These calculated values have been blurred a little, so none is exact.

According to approximate r²SCAN, the unrelaxed work of separation for the crystalline Hf/a-HfO2 interface, interfacial oxygen 2 nm⁻² (remark: a learned potential made the glass) equals 3.64 J/m².
Evaluating the segregation energy (from the interior of Si0.25Ge0.75) for O_i at the Ge/Si0.25Ge0.75(001) heterointerface (1.59×10¹⁴ per cm²) (remark: the alloy is an ordered stand-in) with approximate HSE gives 0.0 eV.
For the free energy of segregation to grain boundaries of the Bi impurity in Ta at T = 700 K, approximate r²SCAN yields -0.70 eV.
[approximate HSE] The binding energy (positive if they attract) (Fermi level at mid-gap) for S on O's site next to Y on Hf's site in monoclinic HfO2 (P21/c) (remark: a level of S_O–Y_Hf may be missing) is about 0.4 eV.
Within approximate r2SCAN+rVV10 with HSE06 band edges, the hole barrier from the lower sheet into the upper for PtSeS on ZrNI (remark: this method failed a lab check: barrier for holes) comes to 1.12 eV.
